Compound  Method  Remark  Result
Fd-3m LiZn(100) on Fm-3m Cu(111), fit 4  ML-r2SCAN+rVV10  this method failed a lab check  work of separation 2.33 J/m²
In0.6875Al0.3125P/In0.25Ga0.75As0.25Sb0.75 on GaAs(001)  ML-HSE06 with spin–orbit coupling  this method failed a lab check  electron barrier from the first layer into the second -0.29 eV